compound & space group & method & ionization potential (IP) [eV] \\
\hline
(112)-oriented Sc₄Ti₃O₁₂ surface & P1̄ & ML-r2SCAN meta-GGA & 7.0 \\